Estimates for ideal, clean interfaces

1. Fe(100) (Im-3m) covered by Pd<sub>4</sub>S(100) (P-42<sub>1</sub>c): ML-r²SCAN+rVV10 work of separation 3.27 J/m²